ML-r²SCAN with HSE06 band edges gives a thulium substitutional on zinc in Zn3Se2S in Cc (remark: further charges may be stable; 4f levels left out) an ε(+1/0) − Ev of 2.6 eV.

ML-r²SCAN+D4 predicts that the (111) face of Al6B4O15 in Fm-3m has an E_surf of 1.6 J/m2.

ML-r2SCAN gives the (10-1) face of Ti2Mn4Ga3C3 in C2/c a work function of 4.2 eV.

ML-r2SCAN predicts that SiO2/HfO2 (amorphous, oxide dipole layer with Pa/Ge = 75/25) (remark: a learned potential made the glass; this method failed a lab check; the HfO2 is largely crystalline) has a shift in threshold voltage of -0.21 V.

ML-r²SCAN+rVV10 predicts that K3BiO3 in I-43m has a G of 17 GPa.

ML-r²SCAN+rVV10 with HSE06 band edges gives P63mc CdS(10-10) on I-42d ZnSnAs2(110) a band offset VBM(CdS) − VBM(ZnSnAs2) of -1.3 eV.

ML-HSE06 + spin-orbit coupling gives the SiGe (Ge fraction 0.125)/ZnSe interface on a (110) GaAs substrate (remark: this method failed a lab check) a band offset CBM(ZnSe) − CBM(Si0.875Ge0.125) of 0.3 eV.

ML-r²SCAN with HSE06 band edges predicts that the Cr3Ge–β-Ga2O3(-201) interface (remark: this method failed a lab check) has a φBn of 0.3 eV.

an ML model of a dielectric-dependent hybrid + spin-orbit coupling gives the β-Al1.5In0.25Ga0.25O3/β-Al0.75Sc0.25LuO3 interface on a (010) β-Ga2O3 substrate (remark: this method failed a lab check) a band offset CBM(β-Al0.75Sc0.25LuO3) − CBM(β-Al1.5In0.25Ga0.25O3) of 1.1 eV.

ML-r2SCAN predicts that Sc dissolved in Cu at 450 K has a Gibbs energy of GB segregation of -0.9 eV.

ML-HSE06 + spin-orbit coupling predicts that the InGaAs (In fraction 0.8125)/In0.625Al0.375As0.875Sb0.125 interface on a (001) In0.25Al0.75Sb substrate (remark: this method failed a lab check) has a band offset CBM(In0.625Al0.375As0.875Sb0.125) − CBM(In0.8125Ga0.1875As) of 0.5 eV.

ML-DD-RSH-CAM predicts that the hydrogen interstitial in MgCrO4 in Cmcm (remark: further charges may be stable) has an ε(+1/0) − Ev of 2.2 eV.

ML-r²SCAN, from the Fermi surface predicts that TiSi3Ir2W6N4 in Im-3m has a mean free-carrier plasma frequency ωpl of 3.6 eV.

ML-r²SCAN+rVV10 gives the (001) surface of CsMg2Br5 in I4/mcm an ionization potential of 5.9 eV.

ML-r2SCAN predicts that the (101) face of LaGe9PPt6 in P2/m has an E_surf of 1.1 J/m2.

ML-r²SCAN+rVV10 with HSE06 band edges gives As vacancy in BiAsS3 in P21/c (in the growth that favours it most) (remark: further charges may be stable) a defect formation energy at mid-gap of 0.9 eV.

ML-r²SCAN+rVV10 gives the TaS2I2 bilayer (remark: this method failed a lab check) a separation work of 0.23 J/m2.

ML-HSE06 gives RbMgScSe3 in P21/m an estimated E_gap of 2.7 eV.

ML-r2SCAN gives the LaIr2–AlGaN2(0001) interface an energy per unit interface area of 1.3 J/m2.

ML-r2SCAN gives the (01-12) face of SrBiMgSbO6 in R3 an ionization potential of 5.2 eV.

ML-r²SCAN+rVV10 with HSE06 band edges gives the Ti3InN(111) (Pm-3m)/KI(100) (Fm-3m) contact (remark: this method failed a lab check) a φBn of 0.9 eV.

ML-r²SCAN+rVV10 gives KNiF3(110) (Pm-3m) on Sb2S3(100) (Pnma) (remark: this method failed a lab check) an interface separation energy of 0.4 J/m2.

ML-r2SCAN predicts that Al6O8(O2) in C2/m has a hole effective mass mh* of 4 m0.

ML-r2SCAN predicts that Co-Sn-Al glass (14 at.% Sn and 9 at.% Al, balance Co) (remark: a learned potential made the glass) has a formation energy of 0.1 eV per atom.

ML-HSE06 + spin-orbit coupling gives the InSb/GaAsSb (Sb fraction 0.9375) interface on a (001) InAs0.625P0.375 substrate (remark: this method failed a lab check) a band offset CBM(GaAs0.0625Sb0.9375) − CBM(InSb) of 0.2 eV.

ML-r²SCAN+rVV10 predicts that KYZnTe3 in Cmcm has a hole effective mass mh* of 0.5 m0.

ML-r²SCAN+rVV10 predicts that AsPSe2F18 in Ima2 has an electron band mass of 7 m0.

ML-r2SCAN predicts that Ca3Th2ZrP6 in P-43m has a hole effective mass mh* of 0.6 m0.

ML-r2SCAN predicts that Zr2Nb4Si3C3 in Imm2 has an estimated E_gap of 0.0 eV.

ML-r2SCAN gives the (310) surface of TiSn4Ge3O12 in I-42d an E_surf of 0.6 J/m2.

ML-r²SCAN+rVV10 predicts that K2HfI4Cl2 in C2/m has an estimated E_gap of 2.4 eV.

an ML model of a dielectric-dependent hybrid + spin-orbit coupling predicts that the Y0.5Bi0.5InO3/Sr0.5Pb0.5Zr0.5Hf0.5O3 interface on a (001) KTa0.75Sb0.25O3 substrate (remark: this method failed a lab check) has a band offset VBM(Y0.5Bi0.5InO3) − VBM(Sr0.5Pb0.5Zr0.5Hf0.5O3) of 0.1 eV.